Machine-learning estimates, not calculations

Formula & Functional & Remark & Ideal work of separation [J/m²] \\
\hline
LuMg(100) grown on KBr(100) & ML-predicted r²SCAN+rVV10 & this method failed a lab check: work of separation & 0.35 \\
TiGe$_2$(001) grown on Cu$_2$SnTe$_3$(101) & ML-predicted r²SCAN+rVV10 & - & 1.22 \\